All values below are estimates from a machine-learned model of what the named method would give, not calculations or measurements. Some random noise has been added.

The entry for the Cu–Mn complex (Cu_{Si}–Mn_{i}) in Si records the ML-predicted HSE binding energy of the complex (neutral pair from neutral constituents, positive if bound) as 2.1 eV.
In the ML-predicted HSE description of the S–Ga complex (S(i)–Ga(Ge)) in diamond-cubic germanium, the binding energy of the complex (neutral pair from neutral constituents, energy released on pairing) is about 0.75 eV.
The ML-predicted HSE prediction for the binding energy (positive if they attract) (between neutral defects) of the Ru_Ge–Fᵢ center in zinc-blende SiGe (alloy with ordered site occupancy) is 0.74 eV.
For a system consisting of F on Si's site next to Na on Si's site in diamond cubic Si (Fd-3m), the ML-predicted HSE pair binding energy (positive if bound) for neutral defects is 3.73 eV.
